Learned estimates of DFT results for real and hypothetical materials:

We ran ML-r2SCAN+rVV10 on Sn2PbSe4 (space group #141) and found that its Young's modulus is 40.7 GPa. We ran ML-r2SCAN on BaCd2In (space group #38) and found that its Young's modulus is 41.0 GPa.